Estimates from a network trained on simulations

Nb4Ta3Au2S12 (P-3m1) by ML-r²SCAN -> mass density 7.1 g cm⁻³
Rb₃CuO₂ (P2₁/c, no. 14), at T = 300 K by ML-r²SCAN -> Γ_4ph as a percentage of Γ_total for heat-carrying phonons 15
Tl₃CrF₆ (P2₁/c, no. 14) by ML-r²SCAN+U and HSE06 -> n_max − n_min 0.03
Li₂BaSiS₄ (I-42m, no. 121) by ML-r²SCAN -> C13 32 GPa
Pd₄Pt₂Au₃Bi (Amm2, no. 38) by ML-r²SCAN+rVV10 -> mass density 16 g cm⁻³
Ba₃Nb₆Ge₄O₂₆ (P-62m, no. 189) by ML-r²SCAN -> band gap pressure coefficient 37 meV/GPa
CaNbTiMo (F-43m) by ML-r²SCAN -> density of states at the Fermi energy 0.9 per eV per atom
amorphous Ni₃₉Au₅₁Ca₁₀ by ML-r²SCAN (remark: a learned potential made the glass) -> average CN 11
Y₁₂Si₁₀Au₃ (Pmmm, no. 47) by ML-r²SCAN (remark: probably metallic, and in good metals electrons carry most of the heat) -> κph,min 0.78 W/m·K
CrSiTe4 (C2/m) by ML-r²SCAN+rVV10 -> transport spin polarisation -3 %
C₅H₁₀Cl₂O₂ (P2₁/c, no. 14) by ML-r²SCAN+rVV10 shifted to the HSE06 gap -> threshold energy for direct absorption of 1 per micrometer 6.9 eV
Nb₂IrZn (Pmmm, no. 47) by ML-r²SCAN -> worst-axis resistivity scaling figure of merit ρ0 × λ 12 ×10⁻¹⁶ Ω m²
Sr₃GaSe₂ (Immm, no. 71) by ML-r²SCAN -> volume-normalised absorption cross-section of a small spherical particle in water over 400–700 nm 16 μm²/μm³
CrFe₅Ge (P4/mmm, no. 123) by ML-r²SCAN -> reflectance at 550 nm 60 %
Fm-3m ZrN(100) on P42/mnm ZnF2(100), fit 4 by ML-r²SCAN+rVV10 -> shortest interfacial contact distance 2.1 angstrom
Y₂AlSbO₇ (Imma, no. 74) by ML-r²SCAN -> h⁺ polaron eff. mass 3.7 m_0
YBi7In8O24 (P1) by ML-r²SCANh -> estimated Eg (with SOC) 3.8 eV
RuAlO3 (P321) by ML-r²SCAN -> μ0M 0.02 T
Pt₉Sn₂Ca (P4/mmm, no. 123) by ML-r²SCAN -> interband imaginary permittivity ε″ at 1.5 eV 35
Tm₅InGa₂ (I4/mcm, no. 140) by ML-r²SCAN -> V/N 25 A^3/atom
Na6CrTc3Cl18F2 (P-1) by ML-r²SCAN+U shifted to the HSE06 gap -> ideal PCE at 0.5 μm absorber thickness (direct transitions only) 11 %
BaV2O2Cl8 (P-1) by ML-HSE06 -> αel 32 Å³ per formula unit
BaZn₃O₄ (Cm, no. 8), at T = 300 K by ML-r²SCAN -> phonon thermal conductivity for a grain size of 100 nm 2.8 W/m·K
La₂Ir₄Ge₃P (P-4m2, no. 115) by ML-r²SCAN -> B 167 GPa
Ba₅Ho₈Cu₄O₂₁ (P3m1, no. 156) by ML-r²SCAN+U -> hole mass parallel to the c-axis 13 m_0
I41/a SrWO4(101) on Cmcm Al2TiO5(010) by ML-r²SCAN+rVV10 with HSE06 band edges -> conduction band offset (SrWO₄ relative to Al₂TiO₅) 1.6 eV
LaZr₅P₈Pd₂Pt₉ (Amm2, no. 38) by ML-r²SCAN -> volume-normalised absorption cross-section of a small spherical particle in water over 400–700 nm 12 μm²/μm³
ScW₂AlB₄ (P6₃/mmc, no. 194) by ML-r²SCAN -> tensile modulus 414 GPa
Ti₅Al₄Cu₂Ir₂Au₃ (P-3m1, no. 164) by ML-r²SCAN -> interband imaginary permittivity ε″ at 0.75 eV 38
KCr(IO₃)₃(OH) (P-1, no. 2) by ML-r²SCAN shifted to the HSE06 gap -> estimated absorption threshold measured from the band-gap energy 0.15 eV
BaY₂PtO₅ (P4/mbm, no. 127), neutral vacant Pt site (Va_Pt), under platinum-rich conditions by ML-r²SCAN -> formation energy before relaxation 3.5 eV
Rh₂InCu (P4/mmm, no. 123) by ML-r²SCAN -> mean interband ε″ (800–2500 nm) 28